Estimated by a model fitted to DFT

According to estimated r2SCAN+rVV10, the copper(111)/copper gallium oxide (112̄0) interface (remark: this method failed a lab check: work of separation) has an interfacial work of separation of 1.63 J/m^2. At the estimated r2SCAN+rVV10 level, the zirconium(101̄0)/barium hydride iodide (001) interface (remark: this method failed a lab check: work of separation) shows an interfacial work of separation of 0.73 J/m^2. At the estimated r2SCAN+rVV10 level, I4/mcm Mo5Ge3(101) on R-3c NdAlO3(10-14) (remark: this method failed a lab check: work of separation) shows an interfacial work of separation of 1.69 J/m^2. At the estimated r2SCAN+rVV10 level, the PaIr₃(110)/magnesium diboride (101̄0) interface shows an interfacial work of separation of 4.71 J/m^2. At the estimated r2SCAN+rVV10 level, the bismuth ruthenate (111)/Co₂Al₉(101) interface shows an interfacial work of separation of 3.19 J/m^2. At the estimated r2SCAN+rVV10 level, P63/mmc Ta2GaC(0001) on P63/mmc Nb2GaC(0001) shows an interfacial work of separation of 6.18 J/m^2. According to estimated r2SCAN+rVV10, the gold(111)/lead metaantimonate (101̄2) interface (remark: this method failed a lab check: work of separation) has an interfacial work of separation of 0.81 J/m^2. At the estimated r2SCAN+rVV10 level, the gallium fluoride (011̄2)/AlGaN₂(010) [wurtzite (10-10)] interface shows an interfacial work of separation of 1.15 J/m^2. According to estimated r2SCAN+rVV10, the praseodymium dihydride (110)/BaZrN₂(001) interface (remark: this method failed a lab check: work of separation) has an interfacial work of separation of 0.76 J/m^2. According to estimated r2SCAN+rVV10, the cadmium chloride (0001)/RbHoS₂(0001) interface has an interfacial work of separation of 0.17 J/m^2. According to estimated r2SCAN+rVV10, the tin(110)/iron(II,III) oxide (100) interface has an interfacial work of separation of 1.04 J/m^2. At the estimated r2SCAN+rVV10 level, the ScPt(111)/bismuth sulfide (100) interface (remark: this method failed a lab check: work of separation) shows an interfacial work of separation of 1.98 J/m^2. According to estimated r2SCAN+rVV10, the aluminum(110)/cadmium silicon arsenide (110) interface (remark: this method failed a lab check: work of separation) has an interfacial work of separation of 1.05 J/m^2. At the estimated r2SCAN+rVV10 level, the BaAg₂(011)/titanium diboride (101̄2) interface shows an interfacial work of separation of 1.93 J/m^2. According to estimated r2SCAN+rVV10, Cmmm Ta5B6(010) on Pm-3m Sc3InN(100) has an interfacial work of separation of 4.24 J/m^2. At the estimated r2SCAN+rVV10 level, CuZn(110) on MgTiO3(10−14) (ilmenite structure) (remark: this method failed a lab check: a work of adhesion's change between two substrates) shows an interfacial work of separation of 0.89 J/m^2. According to estimated r2SCAN+rVV10, Fddd TiGe2(010) on P63/mmc Mg(0001) has an interfacial work of separation of 1.43 J/m^2. According to estimated r2SCAN+rVV10, the tantalum disilicide (0001)/Nb₄N₅(100) interface has an interfacial work of separation of 2.6 J/m^2. According to estimated r2SCAN+rVV10, P4/nmm BiOF(001) on Pnnm FeAs2(101) has an interfacial work of separation of 0.51 J/m^2. According to estimated r2SCAN+rVV10, the niobium gallium carbide (0001)/cadmium germanium arsenide (110) interface (remark: this method failed a lab check: work of separation) has an interfacial work of separation of 3.09 J/m^2. At the estimated r2SCAN+rVV10 level, magnesium(0001) deposited on Zr-terminated calcium zirconate (010) (remark: this method failed a lab check: a work of adhesion's change between two substrates) shows an interfacial work of separation of 0.97 J/m^2. According to estimated r2SCAN+rVV10, the LaCu₂(0001)/CaO₂H₂(0001) interface (remark: this method failed a lab check: work of separation) has an interfacial work of separation of 0.49 J/m^2. According to estimated r2SCAN+rVV10, the discandium carbide (101̄0)/LaCuO₂(112̄0) interface (remark: this method failed a lab check: work of separation) has an interfacial work of separation of 1.61 J/m^2. According to estimated r2SCAN+rVV10, P-6m2 TaN(10-10) on I4/m XeIF7(001) (remark: this method failed a lab check: work of separation) has an interfacial work of separation of 0.38 J/m^2. At the estimated r2SCAN+rVV10 level, the niobium disilicide (101̄0)/iron(100) interface shows an interfacial work of separation of 4.34 J/m^2. According to estimated r2SCAN+rVV10, Pm-3m LuPd(110) on Pm-3m YbIn(100) has an interfacial work of separation of 2.22 J/m^2. According to estimated r2SCAN+rVV10, the SrSn(010)/tungsten diphosphide (010) interface has an interfacial work of separation of 1.29 J/m^2. According to estimated r2SCAN+rVV10, the Hf₅Ge₃(101̄1)/palladium silicide (101̄0) interface has an interfacial work of separation of 3.56 J/m^2. At the estimated r2SCAN+rVV10 level, the platinum diselenide (0001)/titanium monosilicide (001) interface shows an interfacial work of separation of 1.13 J/m^2. According to estimated r2SCAN+rVV10, the technetium(0001)/yttrium hexaboride (110) interface has an interfacial work of separation of 3.74 J/m^2. According to estimated r2SCAN+rVV10, the LiPd(101̄0)/Cu₃Sn(001) interface has an interfacial work of separation of 2.95 J/m^2. At the estimated r2SCAN+rVV10 level, Pn-3m SiC2N4(110) on Fm-3m PbTe(100) shows an interfacial work of separation of 0.22 J/m^2.